# Values estimated by a neural network for possibly hypothetical materials

ML-DFT (PBEsol) run on Sc5Ta2N8 (space group C2/m, #12), (110) slab finished: specific surface energy = 1.42 J m-2
ML-r2SCAN meta-GGA run on fcc ScH3, (210) slab finished: specific surface energy = 0.80 J m-2
ML-r2SCAN meta-GGA run on Cs2BeSnTe4 (space group C2/c, #15), (100) slab finished: specific surface energy = 0.15 J m-2
ML-r2SCAN meta-GGA run on In2Ti4N3 (space group P-3m1, #164), (10-12) slab finished: specific surface energy = 1.26 J m-2
ML-r2SCAN meta-GGA run on ZrMn2Al5 (space group I4/mmm), (112) surface finished: specific surface energy = 1.67 J m-2
ML-r2SCAN meta-GGA run on SrGeZn (space group Pnma, #62), (100) slab finished: specific surface energy = 0.85 J m-2
ML-r2SCAN meta-GGA run on Gd2CdS4 (space group Fd-3m, #227), (311) slab finished: specific surface energy = 0.72 J m-2
ML-r2SCAN meta-GGA run on Pr7ScNb8O32 (space group C2), (11-1) surface finished: specific surface energy = 1.10 J m-2
ML-r2SCAN meta-GGA run on K2Cd3Te4 (space group Ibam, #72), (001) slab finished: specific surface energy = 0.22 J m-2
ML-r²SCAN+rVV10 run on InAt (space group Cmcm, #63), (111) slab finished: specific surface energy = 0.25 J m-2
ML-r2SCAN meta-GGA run on Tc4As3 (space group Pnma), (001) surface finished: specific surface energy = 1.33 J m-2
ML-r2SCAN meta-GGA run on TiFe6Sn2Rh3 (space group Pm, #6), (100) slab finished: specific surface energy = 1.64 J m-2
ML-r2SCAN meta-GGA run on CrIn (space group P4/mmm, #123), (100) slab finished: specific surface energy = 1.11 J m-2
ML-DFT (PBEsol) run on TiMoB4 (space group P4/mmm, #123), (102) slab finished: specific surface energy = 2.59 J m-2
ML-r2SCAN meta-GGA run on ZnGa2O4 (space group Fd-3m, #227), (110) slab finished: specific surface energy = 1.67 J m-2
ML-DFT (PBEsol) run on Sc2BiSb (space group R-3m, #166), (01-12) slab finished: specific surface energy = 0.80 J m-2
ML-DFT (PBEsol) run on HfPd2Bi (space group P4/mmm, #123), (112) slab finished: specific surface energy = 0.95 J m-2
ML-r²SCAN+rVV10 run on NaNbN2 (space group R-3m, #166), (0001) slab finished: specific surface energy = 1.34 J m-2
ML-r2SCAN meta-GGA run on AcInGa (space group P63mc, #186), (10-10) slab finished: specific surface energy = 1.04 J m-2
ML-r2SCAN meta-GGA run on CaYRuH6 (space group F-43m, #216), (110) slab finished: specific surface energy = 0.79 J m-2
ML-r2SCAN meta-GGA run on Rb2SiHgOsSe6 (space group P-3m1, #164), (0001) slab finished: specific surface energy = 0.13 J m-2
ML-r²SCAN+U+rVV10 run on CuP2TeO8 (space group P21/m, #11), (012) slab finished: specific surface energy = 0.50 J m-2
ML-r2SCAN meta-GGA run on ThBiSe (space group P4/nmm), (110) surface finished: specific surface energy = 0.57 J m-2
ML-r2SCAN meta-GGA run on Sr3PtAg3 (space group C2/m, #12), (001) slab finished: specific surface energy = 0.57 J m-2
ML-r²SCAN+rVV10 run on MnSnSe4 (space group P2/m, #10), (111) slab finished: specific surface energy = 0.35 J m-2
ML-r²SCAN+rVV10 run on Tm2SnS5 (space group Pbam, #55), (010) slab finished: specific surface energy = 0.77 J m-2
ML-r2SCAN meta-GGA run on Cu23Cl4O8 (space group Imm2, #44), (110) slab finished: specific surface energy = 0.40 J m-2
ML-r2SCAN meta-GGA run on Zn8Hf3O2 (space group P1, #1), (010) slab finished: specific surface energy = 1.21 J m-2
ML-r2SCAN meta-GGA run on Zn3Se2S (space group P3m1, #156), (11-20) slab finished: specific surface energy = 0.40 J m-2
ML-r²SCAN+rVV10 run on KBaVS4 (space group Pm-3m), (100) surface finished: specific surface energy = 0.38 J m-2
ML-r2SCAN meta-GGA run on V6Mo2Os21C4O7 (space group Cccm, #66), (010) slab finished: specific surface energy = 1.07 J m-2
ML-r2SCAN meta-GGA run on Ga4In2O9 (space group P-62m), (10-11) surface finished: specific surface energy = 1.28 J m-2